Surrogate-model predictions

Q: What does surrogate r²SCAN+rVV10 give for rhombohedral NaLuS₂(10-14) covered by fcc Cu(111) (remark: this method failed a lab check: work of separation)?
A: The work of separation is 1 J/m².

Q: What does surrogate r²SCAN+rVV10 give for hexagonal AlN(11-20) covered by cubic HfW₂(110) (remark: this method failed a lab check: work of separation)?
A: The work of separation is 2.78 J/m².

Task: estimate the surrogate r²SCAN+rVV10 result for orthorhombic Ca₃SiO(100) covered by tetragonal Nb₃Si₂(110) (remark: this method failed a lab check: work of separation).
Answer: work of separation 2.01 J/m²

Task: estimate the surrogate r²SCAN+rVV10 result for P63/mmc Ti3Al(20-21) on Imm2 Cu2GeTe3(010).
Answer: work of separation 2.28 J/m²

Task: estimate the surrogate r²SCAN+rVV10 result for RuAl(110) on PtSi(111) (MnP structure) (remark: this method has passed no lab check, and failed one on pairs that react).
Answer: work of separation 3.62 J/m²

Task: estimate the surrogate r²SCAN+rVV10 result for monoclinic MgV₂O₆(10-1) covered by trigonal BeF₂(10-11).
Answer: work of separation 0.87 J/m²

Q: What does surrogate r²SCAN+rVV10 give for orthorhombic ZrPtGe(001) covered by tetragonal TaTe₄(100)?
A: The work of separation is 1.28 J/m².

Task: estimate the surrogate r²SCAN+rVV10 result for cubic YP(100) covered by rock-salt NdTe(100).
Answer: work of separation 0.8 J/m²

Q: What does surrogate r²SCAN+rVV10 give for fcc Pt(110) covered by cubic AuZn(110)?
A: The work of separation is 3.96 J/m².

Task: estimate the surrogate r²SCAN+rVV10 result for cubic ZnSe(110) covered by cubic LaPt₂(111) (remark: this method failed a lab check: work of separation).
Answer: work of separation 1.5 J/m²

Task: estimate the surrogate r²SCAN+rVV10 result for SiC(110) [F-43m] covered by monoclinic LaNbO₄(010).
Answer: work of separation 1.57 J/m²

Task: estimate the surrogate r²SCAN+rVV10 result for P42/mnm ZnF2(100) on Im-3 CoSb3(110).
Answer: work of separation 0.59 J/m²

Task: estimate the surrogate r²SCAN+rVV10 result for hexagonal LaSeF(10-10) covered by cubic Mg₃NF₃(100).
Answer: work of separation 0.68 J/m²

Q: What does surrogate r²SCAN+rVV10 give for Im-3m Cs(100) on P4/mmm Ba2Nb5O9(001)?
A: The work of separation is 0.71 J/m².

Task: estimate the surrogate r²SCAN+rVV10 result for orthorhombic GeS(001) covered by tetragonal BaS₃(001).
Answer: work of separation 0.25 J/m²

Task: estimate the surrogate r²SCAN+rVV10 result for fluorite CaF₂(111) covered by trigonal Pr₂O₃(01-11).
Answer: work of separation 1.08 J/m²